Output of a DFT surrogate for real and hypothetical materials (not simulated directly)

Calculations on Br2O5 in P21/c with ML-HSE06 yield an optical birefringence of 0.317.

Calculations on RbVTeO6 in Ima2 with ML-HSE06 yield an optical birefringence of 0.160.

With ML-HSEsol, of the electrons alone, at long wavelengths, we obtain for Ag2Al2O3Se in C2 an optical birefringence of 0.075.

Calculations on KCuVO4 in Imma with ML-HSE06 yield an optical birefringence of 0.184.

Calculations on Rb3CoCl5 in I4/mcm with ML-HSE06 yield an optical birefringence of 0.010.

With ML-r²SCAN and r²SCAN+rVV10, we obtain for Fr4ZnP2 in R-3m an optical birefringence of 0.277.

Calculations on RbLi2Au3Br12 in Pm with ML-r²SCAN and HSE06 yield an optical birefringence of 0.384.

With ML-HSE06, we obtain for BaSbF7 in P-1 an optical birefringence of 0.024.

With ML-PBEsol+U, we obtain for CrRhTeO6 in P212121 an optical birefringence of 0.247.

With ML-r²SCANh, of the electrons alone, at long wavelengths, we obtain for TlIn2As3 in Cc an optical birefringence of 0.036.

With ML-HSE06, we obtain for Zn2SeO4 in R-3 an optical birefringence of 0.040.

Calculations on NiSnGe2O7 in P1 with ML-r²SCAN+U and HSE06 yield an optical birefringence of 0.057.

Calculations on GeIrO4 in P21/c with ML-HSE06 yield an optical birefringence of 0.502.

With ML-r²SCANh, of the electrons alone, at long wavelengths, we obtain for LaYTeO6 in P321 an optical birefringence of 0.042.

With ML-r²SCAN and HSE06, we obtain for ZnCoAlO4 in P4122 an optical birefringence of 0.012.

With ML-r2SCAN, we obtain for CaYFe3O7 in P21 an optical birefringence of 0.057.

With ML-PBEsol+U, on the structure from r²SCAN, of the electrons alone, at long wavelengths, we obtain for AgBSeS in Cc an optical birefringence of 0.196.

Calculations on Dy2NiSnO6 in Immm with ML-PBE0, of the electrons alone, at long wavelengths yield an optical birefringence of 0.048.

With ML-r²SCAN, of the electrons alone, at long wavelengths, we obtain for Hf3Zr4GeO16 in I-4m2 an optical birefringence of 0.085.

Calculations on ZnGd2(SeO3)4 in P-1 with ML-r2SCAN yield an optical birefringence of 0.105.

With ML-HSEsol, of the electrons alone, at long wavelengths, we obtain for Mn14Si10Ge in P42/mmc an optical birefringence of 0.187.

With ML-HSE06, we obtain for Ba6ZrSe8 in Fm-3m an optical birefringence of 0.002.

Calculations on Ca6Mg7F26 in Immm with ML-r2SCAN yield an optical birefringence of 0.007.

Calculations on MgCdTe2 in Cm with ML-r2SCAN yield an optical birefringence of 0.020.